Approximate values from a learned model for materials that may not exist (not simulated directly).

When Ir (111) on KMgF₃ (110) (cubic perovskite structure) is calculated with ML-r2SCAN+rVV10 with HSE06 band edges, the n-type SBH is 4.09 eV. When Al (111) on ZrO₂ (001) (baddeleyite structure) is calculated with ML-r2SCAN+rVV10 with HSE06 band edges, the n-type SBH is 0.90 eV. We ran ML-r2SCAN+rVV10 with HSE06 band edges on Pd (001) on TeO₂ (100) (paratellurite structure) and found that its n-type SBH is 2.12 eV. We ran ML-r2SCAN+rVV10 with HSE06 band edges on Pd (001) on ZnO (10−10) (wurtzite structure) and found that its n-type SBH is 0.63 eV.